# Surrogate-model predictions for real and hypothetical materials

Formula & Space group & Method & Direct absorption at 589 nm [per μm] \\
\hline
V$_{2}$GdRb$_{3}$O$_{8}$ & P$\bar{3}$m1, #164 & ML-r2SCAN shifted to the HSE06 gap & 0 \\
KSmGeSe4 & P212121 & ML-r2SCAN+rVV10 shifted to the HSE06 gap & 0 \\